AlV2Ir6Rh3 (I222); ML-r2SCAN meta-GGA; elastic shear modulus: 167 GPa
WRu2O6 (#113); ML-r2SCAN meta-GGA; elastic shear modulus: 102 GPa
MnNiTbAs2 (#129); ML-r2SCAN meta-GGA; elastic shear modulus: 51 GPa
In3Fe2MnO9 (#63); ML-r²SCAN+U; elastic shear modulus: 75 GPa
CuGe12Si16P3 (#1); ML-r²SCAN+rVV10; elastic shear modulus: 60 GPa
Sn9Co3Zr15Te7 (#123); ML-r2SCAN meta-GGA; elastic shear modulus: 46.1 GPa
AgMg3Y4 (#186); ML-r2SCAN meta-GGA; elastic shear modulus: 23.1 GPa
Ru2Ni9Co7Mn6 (#123); ML-r2SCAN meta-GGA; elastic shear modulus: 98 GPa
MgY2La (#166); ML-r2SCAN meta-GGA; elastic shear modulus: 21.0 GPa
Ba2P2O7 (#12); ML-r2SCAN meta-GGA; elastic shear modulus: 21.1 GPa
Cu5Si6Sn (#221); ML-r2SCAN meta-GGA; elastic shear modulus: 30.8 GPa
Mn4MgO8 (#8); ML-r²SCAN+U; elastic shear modulus: 57 GPa
MoCdSe2 (#187); ML-r2SCAN meta-GGA; elastic shear modulus: 21.9 GPa
ReLaGe3 (#194); ML-r²SCAN+rVV10; elastic shear modulus: 64 GPa
Pm6Eu3ScTiBRh2 (P2/m); ML-r2SCAN meta-GGA; elastic shear modulus: 20.4 GPa
ZnAlBiTe (Pca21); ML-r²SCAN+rVV10; elastic shear modulus: 24.5 GPa
Rh10Sn10Ca2Ba3 (#139); ML-r2SCAN meta-GGA; elastic shear modulus: 34.0 GPa
Al2Os2Si (#139); ML-r2SCAN meta-GGA; elastic shear modulus: 144 GPa
Ti2Sc6HfY3Sb6 (#115); ML-r2SCAN meta-GGA; elastic shear modulus: 45.4 GPa
ZnP2RuI4 (#14); ML-r2SCAN meta-GGA; elastic shear modulus: 8.2 GPa
La3Si6N11 (#100); ML-r2SCAN meta-GGA; elastic shear modulus: 101 GPa
Hf3CaN5 (#63); ML-r2SCAN meta-GGA; elastic shear modulus: 108 GPa
ZrCrTe4 (#10); ML-r2SCAN meta-GGA; elastic shear modulus: 11.4 GPa
Ga7Ni8Ge (#146); ML-r2SCAN meta-GGA; elastic shear modulus: 72 GPa
GaScCa2Se5 (#36); ML-r2SCAN meta-GGA; elastic shear modulus: 24.9 GPa
ReCrAl6Mn2Ti (#115); ML-r2SCAN meta-GGA; elastic shear modulus: 79 GPa
ZnF2 (I41/acd); ML-r²SCAN+rVV10; elastic shear modulus: 32.2 GPa
Cu2In3Ge (P-4m2); ML-r2SCAN meta-GGA; elastic shear modulus: 28.9 GPa
MnTi2Co3 (P4/mmm); ML-r²SCAN+rVV10; elastic shear modulus: 103 GPa
Tl2AgAuTe2 (P-6m2); ML-r²SCAN+rVV10; elastic shear modulus: 12.8 GPa
Ba4Sb2O9 (#15); ML-r2SCAN meta-GGA; elastic shear modulus: 36.8 GPa
Al4Mo2Yb (#139); ML-r2SCAN meta-GGA; elastic shear modulus: 86 GPa